Surrogate-model predictions:

orthorhombic SrZrO3(010)/tetragonal Ba2ZnN2(001) junction / ML-r2SCAN+rVV10 with HSE06 band edges / VBO (SrZrO3 − Ba2ZnN2): -1.9 eV
Fd-3m Ge(111) on P4/nmm TmOI(001), fit 2 / ML-r2SCAN+rVV10 with HSE06 band edges (remark: 4f levels left out) / VBO (Ge − TmOI): 2.0 eV
tetragonal SrHCl(001)/tetragonal CdSnAs2(100) junction, coincidence cell 2 / ML-r2SCAN+rVV10 with HSE06 band edges / VBO (SrHCl − CdSnAs2): -2.0 eV
monoclinic Ga2O3(100)/grossite CaAl4O7(11-1) junction / ML-r2SCAN+rVV10 with HSE06 band edges / VBO (Ga2O3 − CaAl4O7): -0.8 eV
Pbca PdS2(001) on Pnma CaSnO3(100) / ML-r2SCAN+rVV10 with HSE06 band edges / VBO (PdS2 − CaSnO3): 2.6 eV
Fm-3m LaN(100) on Fm-3m PbSe(100) / ML-r2SCAN+rVV10 with HSE06 band edges / VBO (LaN − PbSe): -0.3 eV
tetragonal HgI2(001)/tetragonal Ba2CaWO6(112) junction / ML-r2SCAN+rVV10 with HSE06 band edges / VBO (HgI2 − Ba2CaWO6): 1.0 eV
tetragonal Nd2O2Te(103)/cubic BaSnO3(110) junction, coincidence cell 4 / ML-r2SCAN+rVV10 with HSE06 band edges (remark: 4f levels left out) / VBO (Nd2O2Te − BaSnO3): 2.7 eV
cubic Y2O3(110)/rhombohedral BiAlO3(11-20) junction / ML-r2SCAN+rVV10 with HSE06 band edges / VBO (Y2O3 − BiAlO3): -0.5 eV
R-3m Sr2NBr(10-14) on F-43m HgS(110) / ML-r2SCAN+rVV10 with HSE06 band edges / VBO (Sr2NBr − HgS): 0.0 eV
perovskite GdGaO3(100)/rock-salt KH(100) junction / ML-r2SCAN+rVV10 with HSE06 band edges (remark: 4f levels left out) / VBO (GdGaO3 − KH): -1.4 eV
orthorhombic SiS2(010)/cubic Si(111) junction / ML-r2SCAN+rVV10 with HSE06 band edges / VBO (SiS2 − Si): -2.0 eV
cubic InP(110)/cubic C(100) junction / ML-r2SCAN+rVV10 with HSE06 band edges / VBO (InP − C): -0.1 eV
hexagonal BaNiO3(10-10)/monoclinic BiVO4(010) junction / ML-r2SCAN+rVV10 with HSE06 band edges / VBO (BaNiO3 − BiVO4): 0.3 eV
P42/mnm NiF2(110) on 6H SiC(10-10) / ML-r2SCAN+rVV10 with HSE06 band edges / VBO (NiF2 − SiC): -1.9 eV
hexagonal LaSeF(10-10)/orthorhombic ScAlN2(010) [wurtzite (10-10)] junction, coincidence cell 3 / ML-r2SCAN+rVV10 with HSE06 band edges / VBO (LaSeF − ScAlN2): -0.3 eV